At the ML-r2SCAN+U level, FePt2SbO8 [P2] (remark: without LO-TO splitting) shows a highest Γ-point phonon frequency of 740 cm-1.
According to ML-r2SCAN meta-GGA, NaLiSb2W2O12 [Pmmn] (remark: without LO-TO splitting) has a highest Γ-point phonon frequency of 956 cm-1.
According to ML-r2SCAN meta-GGA, NaBiHf2O6 [R3] (remark: without LO-TO splitting) has a highest Γ-point phonon frequency of 719 cm-1.
According to ML-r2SCAN meta-GGA, In3Si4BiO14 [P21/c] (remark: without LO-TO splitting) has a highest Γ-point phonon frequency of 1100 cm-1.
At the ML-r2SCAN+rVV10 level, HgZn2Se3 [Imm2] (remark: without LO-TO splitting) shows a highest Γ-point phonon frequency of 220 cm-1.
According to ML-r2SCAN+U, Sn6SbO12 [R-3] (remark: without LO-TO splitting) has a highest Γ-point phonon frequency of 710 cm-1.
At the ML-r2SCAN meta-GGA level, MnAsPb9S8Cl6F [P-1] (remark: without LO-TO splitting) shows a highest Γ-point phonon frequency of 332 cm-1.
At the ML-r2SCAN meta-GGA level, RbGdAs4O12 [C2/c] (remark: without LO-TO splitting) shows a highest Γ-point phonon frequency of 988 cm-1.
At the ML-r2SCAN meta-GGA level, Sr8SnP7F55 [R3] (remark: without LO-TO splitting) shows a highest Γ-point phonon frequency of 897 cm-1.
According to ML-r2SCAN+U, Pa2HfO7 [R-3m] (remark: without LO-TO splitting) has a highest Γ-point phonon frequency of 721 cm-1.
At the ML-r2SCAN meta-GGA level, lithium hexafluorostannate (Li2SnF6) [P321] (remark: without LO-TO splitting) shows a highest Γ-point phonon frequency of 605 cm-1.
According to ML-r2SCAN meta-GGA, RbCuPdSe5 [P21/m] (remark: without LO-TO splitting) has a highest Γ-point phonon frequency of 278 cm-1.
According to ML-HSE06 hybrid DFT, Hf3SnO8 [Cmcm] (remark: without LO-TO splitting) has a highest Γ-point phonon frequency of 796 cm-1.
According to ML-r2SCAN meta-GGA, RbBe2(AuO3)F2 [R32] (remark: without LO-TO splitting) has a highest Γ-point phonon frequency of 976 cm-1.
According to ML-r2SCAN+U, MoO(PO4) [P4/n] (remark: without LO-TO splitting) has a highest Γ-point phonon frequency of 1148 cm-1.
According to ML-r2SCAN meta-GGA, Na3Y10In3S18 [C2] (remark: without LO-TO splitting) has a highest Γ-point phonon frequency of 312 cm-1.
At the ML-r2SCAN meta-GGA level, Ti4ON3 [Pm-3m] (remark: without LO-TO splitting) shows a highest Γ-point phonon frequency of 565 cm-1.
At the ML-r2SCAN meta-GGA level, Ba2AgF6 [Cmce] (remark: without LO-TO splitting) shows a highest Γ-point phonon frequency of 458 cm-1.
According to ML-r2SCAN meta-GGA, NaCu3F8 [P-1] (remark: without LO-TO splitting) has a highest Γ-point phonon frequency of 559 cm-1.
According to ML-r2SCAN meta-GGA, C3H9ClN4O7 [P-1] (remark: without LO-TO splitting) has a highest Γ-point phonon frequency of 3565 cm-1.
According to ML-r2SCAN meta-GGA, Mg2NI [P63/mmc] (remark: without LO-TO splitting) has a highest Γ-point phonon frequency of 564 cm-1.
At the ML-r2SCAN+rVV10 level, Pt2SeO3 [Cm] (remark: without LO-TO splitting) shows a highest Γ-point phonon frequency of 624 cm-1.
At the ML-r2SCANh level, Ca4ReN5 [I4] (remark: without LO-TO splitting) shows a highest Γ-point phonon frequency of 862 cm-1.
At the ML-r2SCAN+rVV10 level, S2H12F6N2O6P2U2 [P-1] (remark: without LO-TO splitting) shows a highest Γ-point phonon frequency of 3320 cm-1.
At the ML-r2SCAN meta-GGA level, Hf21Al8Zn3 [I422] (remark: without LO-TO splitting) shows a highest Γ-point phonon frequency of 341 cm-1.
According to ML-r2SCANh, lithium perrhenate (LiReO4) [I41/a] (remark: without LO-TO splitting) has a highest Γ-point phonon frequency of 1005 cm-1.
According to ML-r2SCANh, SbNbO5 [Cc] (remark: without LO-TO splitting) has a highest Γ-point phonon frequency of 922 cm-1.
At the ML-r2SCAN meta-GGA level, AgBiOF2 [Cmcm] (remark: without LO-TO splitting) shows a highest Γ-point phonon frequency of 515 cm-1.
At the ML-r2SCAN+rVV10 level, palladium(II) chloride (PdCl2) [P21/c] (remark: without LO-TO splitting) shows a highest Γ-point phonon frequency of 340 cm-1.
At the ML-r2SCAN+U level, HgV2(PO4)2F2 [P-1] (remark: without LO-TO splitting) shows a highest Γ-point phonon frequency of 1148 cm-1.
According to ML-r2SCAN+rVV10, LaIn3Te6 [P21/m] (remark: without LO-TO splitting) has a highest Γ-point phonon frequency of 171 cm-1.
According to ML-r2SCAN+rVV10, Ba2Sb7Cl [P21/m] (remark: without LO-TO splitting) has a highest Γ-point phonon frequency of 193 cm-1.